Properties predicted by machine learning for materials that may not exist (not first-principles results).

Na3SrBiO5 (space group C2/m), Sr_i defect | ML-r²SCAN with HSE06 band edges (remark: further charges may be stable) | donor level (0/+1) above Ev 2.59 eV
GaVO4 (space group R3c), F_O defect | ML-HSE06 (remark: further charges may be stable) | donor level (0/+1) above Ev 2.84 eV
CdZnTe2 (space group P3m1), Si on Cd's site | ML-HSE06 (remark: further charges may be stable) | donor level (0/+1) above Ev 1.02 eV
Sr3InRhO6 (space group R-3c), Mn_Rh defect | ML-HSE06 (remark: further charges may be stable) | donor level (0/+1) above Ev 0.98 eV
ScVO4 (space group I41/amd), N_O defect | ML-HSE06 (remark: further charges may be stable) | donor level (0/+1) above Ev 1.74 eV
RuPSe (space group P21/c), F_Se defect | ML-DD-RSH-CAM (remark: further charges may be stable) | donor level (0/+1) above Ev 0.15 eV
Cd3SiSe5 (space group P4/nmm), Si_i defect | ML-r²SCAN with HSE06 band edges (remark: further charges may be stable) | donor level (0/+1) above Ev 1.44 eV
Ca3Sb2Te2S4 (space group R-3m), Br_S defect | ML-HSE06 (remark: further charges may be stable) | donor level (0/+1) above Ev 1.36 eV
AuAsO4 (space group C2/c), F_O defect | ML-r²SCAN with HSE06 band edges (remark: further charges may be stable) | donor level (0/+1) above Ev 1.86 eV
stannite-type CuZn2InSe4, v_Zn defect | ML-r²SCAN with HSE06 band edges (remark: further charges may be stable) | donor level (0/+1) above Ev 0.04 eV
Ca2MgO3 (space group P-3m1), N on O's site | ML-r²SCAN with HSE06 band edges (remark: further charges may be stable) | donor level (0/+1) above Ev 1.25 eV
DyBO3 (space group Pc), N on O's site | ML-r²SCAN with HSE06 band edges (remark: further charges may be stable; 4f levels left out) | donor level (0/+1) above Ev 1.40 eV
C16H12K2O6 (space group P21/c), F_O defect | ML-r²SCAN+rVV10 with HSE06 band edges (remark: further charges may be stable) | donor level (0/+1) above Ev 2.65 eV
AlAg2BPbS6 (space group P-1), v_Al defect | ML-HSE06 (remark: further charges may be stable) | donor level (0/+1) above Ev 0.51 eV
RuMo2Se4 (space group P-1), F_Se defect | ML-DD-RSH-CAM (remark: further charges may be stable) | donor level (0/+1) above Ev 0.69 eV
Sr3Al2P4 (space group C2/c), Fe_Al defect | ML-r²SCAN with HSE06 band edges (remark: further charges may be stable) | donor level (0/+1) above Ev 0.24 eV
post-aragonite BaCO3, N_O defect | ML-r²SCAN with HSE06 band edges (remark: further charges may be stable) | donor level (0/+1) above Ev 0.60 eV
Ca4Bi2O (space group I4/mmm), F_O defect | ML-DD-RSH-CAM (remark: further charges may be stable) | donor level (0/+1) above Ev 1.51 eV
B7O3N5 (space group R3m), N_B defect | ML-DD-RSH-CAM (remark: further charges may be stable) | donor level (0/+1) above Ev 2.79 eV
Ca2(C2O4)F2·2H2O (space group C2/m), v_H defect | ML-r²SCAN with HSE06 band edges (remark: further charges may be stable) | donor level (0/+1) above Ev 1.48 eV
CaC2O4 (space group Pmna), H_i defect | ML-HSE06 (remark: further charges may be stable) | donor level (0/+1) above Ev 3.25 eV
2H delafossite AgAlO2, N_O defect | ML-HSE06 (remark: further charges may be stable) | donor level (0/+1) above Ev 0.15 eV
C8H4F3P (space group P21/c), v_P defect | ML-HSE06 (remark: further charges may be stable) | donor level (0/+1) above Ev 1.18 eV
K2AsP2 (space group Fmmm), v_P defect | ML-HSE06 (remark: further charges may be stable) | donor level (0/+1) above Ev 0.49 eV